Machine-learning estimates for known or invented materials (not first-principles results).

[ML-r2SCAN+rVV10] Y₈PtTe₄Se₃ [#166]: absorption cross section per unit volume of a small sphere in water from 400 to 700 nm = 19 μm²/μm³